cubic platinum (Fm-3m, No. 225), isolated Ge impurity by ML-r2SCAN → solution enthalpy referenced to the pure solute element -0.72 eV